Machine-learning estimates, not calculations

At the estimated hybrid DFT (HSE06) level, Ag_{In}–Be_{In} in InP (indium(III) phosphide) shows a binding energy Eb for Fermi energy at mid-gap (positive if bound) of -0.23 eV.

According to ML-predicted hybrid DFT (HSE06), Lu on Hf's site next to Y on Hf's site in HfO2 (Pca21) has a binding energy Eb for Lu_{Hf}′ + Y_{Hf}′ -> (Lu_{Hf}-Y_{Hf})′′ (positive if bound) of -0.16 eV.